Values estimated by a neural network for real and hypothetical materials (not calculations)

At the ML-DFT-r2SCAN level, LaN2Sc in P6_3/mmc, no. 194 (temp. 300 K) shows a tunnelling percent of conductivity of 5.6.
At the ML-DFT-r2SCAN level, Al2HfSn in P4_2/mmc, no. 131 shows a density of 7.56 g/cm³.